* Cr$_{2}$Bi$_{5}$O$_{12}$ in C2/m: ML-r²SCAN+U elastic tensor component C$_{11}$ 190 GPa
* SrZnC$_{2}$N$_{4}$ in Pbca: ML-DFT-r2SCAN elastic tensor component C$_{11}$ 97 GPa
* IrRh$_{4}$Y$_{2}$B$_{4}$ in Fmmm: ML-DFT-r2SCAN elastic tensor component C$_{11}$ 400 GPa
* RuLuSrO$_{6}$ in P1: ML-r²SCAN+U elastic tensor component C$_{11}$ 168 GPa
* Ir$_{2}$MoTi in Cmcm: ML-DFT-r2SCAN elastic tensor component C$_{11}$ 475 GPa
* PdPtAu2 in R3m: ML-DFT-r2SCAN elastic tensor component C$_{11}$ 274 GPa
* Zr3Co4Si4 in Immm: ML-DFT-r2SCAN elastic tensor component C$_{11}$ 314 GPa
* Ru$_{3}$W$_{2}$Fe$_{3}$ in Immm: ML-DFT-r2SCAN elastic tensor component C$_{11}$ 357 GPa
* Pd$_{6}$SnNi$_{4}$DyLa$_{2}$ in P4/mmm: ML-DFT-r2SCAN elastic tensor component C$_{11}$ 177 GPa
* Hf$_{9}$Ca$_{4}$Ba$_{8}$S$_{30}$ in I4/mmm: ML-r²SCAN+rVV10 and r²SCAN elastic tensor component C$_{11}$ 147 GPa
* La3Co3Zn in Cmcm: ML-DFT-r2SCAN elastic tensor component C$_{11}$ 81 GPa
* half-Heusler yttrium platinum antimonide: ML-r²SCAN+rVV10 elastic tensor component C$_{11}$ 180 GPa